# Neural-network predictions (not first-principles results)

With ML-HSE06 with spin–orbit coupling, we obtain for Ga$_{0.625}$In$_{0.375}$N/Ga$_{0.9375}$Al$_{0.0625}$N grown on GaN(10−10) (remark: this method failed a lab check) an electron barrier from In$_{0.375}$Ga$_{0.625}$N into Al$_{0.0625}$Ga$_{0.9375}$N of 0.92 eV.
With ML-HSE06 with spin–orbit coupling, we obtain for In0.3125Ga0.6875As0.3125Sb0.6875/In0.125Ga0.875As0.125Sb0.875 on InP(001) (remark: this method failed a lab check) an electron barrier from In$_{0.3125}$Ga$_{0.6875}$As$_{0.3125}$Sb$_{0.6875}$ into In$_{0.125}$Ga$_{0.875}$As$_{0.125}$Sb$_{0.875}$ of 0.24 eV.
With ML-HSE06 with spin–orbit coupling, we obtain for In$_{0.9375}$Al$_{0.0625}$As$_{0.875}$Sb$_{0.125}$/MgS$_{0.375}$Se$_{0.3125}$Te$_{0.3125}$ grown on GaAs(001) (remark: this method failed a lab check) an electron barrier from In$_{0.9375}$Al$_{0.0625}$As$_{0.875}$Sb$_{0.125}$ into MgS$_{0.375}$Se$_{0.3125}$Te$_{0.3125}$ of 0.97 eV.
With ML-HSE06 with spin–orbit coupling, we obtain for Ga$_{0.875}$In$_{0.125}$N/Ga$_{0.375}$Al$_{0.625}$N grown on In$_{0.125}$Ga$_{0.875}$N(10−10) (remark: this method failed a lab check) an electron barrier from In$_{0.125}$Ga$_{0.875}$N into Al$_{0.625}$Ga$_{0.375}$N of 0.88 eV.
With ML-HSE06 with spin–orbit coupling, we obtain for In$_{0.4375}$Al$_{0.1875}$Ga$_{0.375}$P/In$_{0.25}$Al$_{0.6875}$Ga$_{0.0625}$As$_{0.875}$P$_{0.125}$ grown on InP(001) (remark: this method failed a lab check) an electron barrier from In$_{0.4375}$Al$_{0.1875}$Ga$_{0.375}$P into In$_{0.25}$Al$_{0.6875}$Ga$_{0.0625}$As$_{0.875}$P$_{0.125}$ of 0.13 eV.
Calculations on GaP$_{0.125}$As$_{0.875}$/Al$_{0.125}$In$_{0.875}$P grown on InAs(001) with ML-HSE06 with spin–orbit coupling (remark: this method failed a lab check) yield an electron barrier from GaAs$_{0.875}$P$_{0.125}$ into In$_{0.875}$Al$_{0.125}$P of 0.36 eV.
Calculations on Mg$_{0.8125}$Zn$_{0.1875}$Se/ZnS$_{0.3125}$Se$_{0.4375}$Te$_{0.25}$ grown on GaAs(001) with ML-HSE06 with spin–orbit coupling (remark: this method failed a lab check) yield an electron barrier from Zn$_{0.1875}$Mg$_{0.8125}$Se into ZnS$_{0.3125}$Se$_{0.4375}$Te$_{0.25}$ of -0.20 eV.
Calculations on Al$_{0.25}$Ga$_{0.75}$As$_{0.0625}$Sb$_{0.9375}$/AlAs grown on GaSb(001) with ML-HSE06 with spin–orbit coupling (remark: this method failed a lab check) yield an electron barrier from Al$_{0.25}$Ga$_{0.75}$As$_{0.0625}$Sb$_{0.9375}$ into AlAs of -0.31 eV.
With ML-HSE06 with spin–orbit coupling, we obtain for GaSb$_{0.625}$As$_{0.375}$/Ge grown on GaSb(110) (remark: this method failed a lab check) an electron barrier from GaAs$_{0.375}$Sb$_{0.625}$ into Ge of -0.52 eV.
With ML-HSE06 with spin–orbit coupling, we obtain for GaP$_{0.5}$As$_{0.5}$/In$_{0.1875}$Al$_{0.8125}$As$_{0.5}$P$_{0.5}$ grown on GaP(001) (remark: this method failed a lab check) an electron barrier from GaAs$_{0.5}$P$_{0.5}$ into In$_{0.1875}$Al$_{0.8125}$As$_{0.5}$P$_{0.5}$ of -0.52 eV.
Calculations on In$_{0.6875}$Al$_{0.3125}$As$_{0.5}$P$_{0.5}$/Al$_{0.25}$In$_{0.75}$P grown on InP(001) with ML-HSE06 with spin–orbit coupling (remark: this method failed a lab check) yield an electron barrier from In$_{0.6875}$Al$_{0.3125}$As$_{0.5}$P$_{0.5}$ into In$_{0.75}$Al$_{0.25}$P of 0.15 eV.
With ML-HSE06 with spin–orbit coupling, we obtain for Al$_{0.75}$In$_{0.25}$As/Ga$_{0.9375}$In$_{0.0625}$As grown on GaAs(001) (remark: this method failed a lab check) an electron barrier from In$_{0.25}$Al$_{0.75}$As into In$_{0.0625}$Ga$_{0.9375}$As of -0.26 eV.
With ML-HSE06 with spin–orbit coupling, we obtain for GaP$_{0.4375}$As$_{0.5625}$/In$_{0.25}$Al$_{0.75}$As$_{0.3125}$P$_{0.6875}$ grown on GaAs$_{0.5625}$P$_{0.4375}$(001) (remark: this method failed a lab check) an electron barrier from GaAs$_{0.5625}$P$_{0.4375}$ into In$_{0.25}$Al$_{0.75}$As$_{0.3125}$P$_{0.6875}$ of -0.40 eV.
Calculations on ZnTe$_{0.1875}$S$_{0.8125}$/Hg$_{0.0625}$Zn$_{0.9375}$S$_{0.5625}$Te$_{0.4375}$ grown on GaAs(001) with ML-HSE06 with spin–orbit coupling (remark: this method failed a lab check) yield an electron barrier from ZnS$_{0.8125}$Te$_{0.1875}$ into Hg$_{0.0625}$Zn$_{0.9375}$S$_{0.5625}$Te$_{0.4375}$ of 0.04 eV.
Calculations on Mg$_{0.8125}$Hg$_{0.1875}$S/Si$_{0.15625}$Ge$_{0.75}$Sn$_{0.09375}$ grown on Ge(110) with ML-HSE06 with spin–orbit coupling (remark: this method failed a lab check) yield an electron barrier from Hg$_{0.1875}$Mg$_{0.8125}$S into Si$_{0.15625}$Ge$_{0.75}$Sn$_{0.09375}$ of -0.01 eV.
With ML-HSE06 with spin–orbit coupling, we obtain for ZnTe$_{0.5625}$S$_{0.4375}$/In$_{0.0625}$Al$_{0.625}$Ga$_{0.3125}$As grown on GaAs(001) (remark: this method failed a lab check) an electron barrier from ZnS$_{0.4375}$Te$_{0.5625}$ into In$_{0.0625}$Al$_{0.625}$Ga$_{0.3125}$As of -0.06 eV.
Calculations on GaAs/Al$_{0.6875}$Ga$_{0.3125}$As$_{0.9375}$P$_{0.0625}$ grown on AlAs(001) with ML-HSE06 with spin–orbit coupling (remark: this method failed a lab check) yield an electron barrier from GaAs into Al$_{0.6875}$Ga$_{0.3125}$As$_{0.9375}$P$_{0.0625}$ of 0.26 eV.
With ML-HSE06 with spin–orbit coupling, we obtain for GaP$_{0.6875}$As$_{0.3125}$/Ge grown on GaAs(110) (remark: this method failed a lab check) an electron barrier from GaAs$_{0.3125}$P$_{0.6875}$ into Ge of -0.19 eV.
Calculations on In0.5Al0.5As/In0.1875Al0.8125As0.625Sb0.375 on InP(001) with ML-HSE06 with spin–orbit coupling (remark: this method failed a lab check) yield an electron barrier from In$_{0.5}$Al$_{0.5}$As into In$_{0.1875}$Al$_{0.8125}$As$_{0.625}$Sb$_{0.375}$ of 0.46 eV.
With ML-HSE06 with spin–orbit coupling, we obtain for In$_{0.4375}$Ga$_{0.5625}$As$_{0.6875}$P$_{0.3125}$/Al$_{0.5}$Ga$_{0.5}$As$_{0.1875}$P$_{0.8125}$ grown on GaAs$_{0.625}$Sb$_{0.375}$(001) (remark: this method failed a lab check) an electron barrier from In$_{0.4375}$Ga$_{0.5625}$As$_{0.6875}$P$_{0.3125}$ into Al$_{0.5}$Ga$_{0.5}$As$_{0.1875}$P$_{0.8125}$ of 0.22 eV.
Calculations on GaSb$_{0.3125}$As$_{0.6875}$/Al$_{0.5625}$Ga$_{0.4375}$As$_{0.625}$Sb$_{0.375}$ grown on InP(001) with ML-HSE06 with spin–orbit coupling (remark: this method failed a lab check) yield an electron barrier from GaAs$_{0.6875}$Sb$_{0.3125}$ into Al$_{0.5625}$Ga$_{0.4375}$As$_{0.625}$Sb$_{0.375}$ of 0.59 eV.
Calculations on Al$_{0.4375}$Ga$_{0.5625}$As$_{0.375}$P$_{0.625}$/GaSb$_{0.125}$As$_{0.875}$ grown on InP(001) with ML-HSE06 with spin–orbit coupling (remark: this method failed a lab check) yield an electron barrier from Al$_{0.4375}$Ga$_{0.5625}$As$_{0.375}$P$_{0.625}$ into GaAs$_{0.875}$Sb$_{0.125}$ of -0.30 eV.
With ML-HSE06 with spin–orbit coupling, we obtain for In$_{0.375}$Al$_{0.375}$Ga$_{0.25}$P$_{0.9375}$Sb$_{0.0625}$/MgTe$_{0.125}$S$_{0.875}$ grown on Ge(110) (remark: this method failed a lab check) an electron barrier from In$_{0.375}$Al$_{0.375}$Ga$_{0.25}$P$_{0.9375}$Sb$_{0.0625}$ into MgS$_{0.875}$Te$_{0.125}$ of 0.24 eV.
With ML-HSE06 with spin–orbit coupling, we obtain for GaAs0.125P0.875/In0.3125Ga0.6875P on GaAs(001) (remark: this method failed a lab check) an electron barrier from GaAs$_{0.125}$P$_{0.875}$ into In$_{0.3125}$Ga$_{0.6875}$P of 0.18 eV.
Calculations on Ga$_{0.75}$In$_{0.25}$P/Ga$_{0.8125}$Al$_{0.1875}$As grown on GaAs(001) with ML-HSE06 with spin–orbit coupling (remark: this method failed a lab check) yield an electron barrier from In$_{0.25}$Ga$_{0.75}$P into Al$_{0.1875}$Ga$_{0.8125}$As of -0.12 eV.
With ML-HSE06 with spin–orbit coupling, we obtain for Ge$_{0.59375}$Si$_{0.40625}$/Ge$_{0.78125}$Si$_{0.21875}$ grown on Si$_{0.625}$Ge$_{0.375}$(001) (remark: this method failed a lab check) an electron barrier from Si$_{0.40625}$Ge$_{0.59375}$ into Si$_{0.21875}$Ge$_{0.78125}$ of 0.07 eV.
With ML-HSE06 with spin–orbit coupling, we obtain for Al$_{0.75}$In$_{0.25}$As/AlP grown on GaAs(110) (remark: this method failed a lab check) an electron barrier from In$_{0.25}$Al$_{0.75}$As into AlP of -0.28 eV.
With ML-HSE06 with spin–orbit coupling, we obtain for Al0.8125Ga0.1875As0.75Sb0.25/Al0.8125Ga0.1875As0.5625P0.4375 on GaAs(001) (remark: this method failed a lab check) an electron barrier from Al$_{0.8125}$Ga$_{0.1875}$As$_{0.75}$Sb$_{0.25}$ into Al$_{0.8125}$Ga$_{0.1875}$As$_{0.5625}$P$_{0.4375}$ of -0.15 eV.
With ML-HSE06 with spin–orbit coupling, we obtain for In0.0625Al0.9375Sb/In0.5625Ga0.4375As0.0625P0.9375 on GaAs(001) (remark: this method failed a lab check) an electron barrier from In$_{0.0625}$Al$_{0.9375}$Sb into In$_{0.5625}$Ga$_{0.4375}$As$_{0.0625}$P$_{0.9375}$ of 0.11 eV.
With ML-HSE06 with spin–orbit coupling, we obtain for Hg$_{0.1875}$Mg$_{0.8125}$S$_{0.75}$Te$_{0.25}$/Mg$_{0.5625}$Zn$_{0.4375}$Se grown on MgSe(001) (remark: this method failed a lab check) an electron barrier from Hg$_{0.1875}$Mg$_{0.8125}$S$_{0.75}$Te$_{0.25}$ into Zn$_{0.4375}$Mg$_{0.5625}$Se of 0.42 eV.
With ML-HSE06 with spin–orbit coupling, we obtain for Cd$_{0.5625}$Zn$_{0.4375}$S/Mg$_{0.25}$Zn$_{0.75}$Te grown on Zn$_{0.75}$Cd$_{0.25}$Te(001) (remark: this method failed a lab check) an electron barrier from Zn$_{0.4375}$Cd$_{0.5625}$S into Zn$_{0.75}$Mg$_{0.25}$Te of 1.14 eV.
With ML-HSE06 with spin–orbit coupling, we obtain for Ge$_{0.6875}$Si$_{0.3125}$/Si$_{0.21875}$Ge$_{0.65625}$Sn$_{0.125}$ grown on AlAs$_{0.875}$Sb$_{0.125}$(110) (remark: this method failed a lab check) an electron barrier from Si$_{0.3125}$Ge$_{0.6875}$ into Si$_{0.21875}$Ge$_{0.65625}$Sn$_{0.125}$ of 0.11 eV.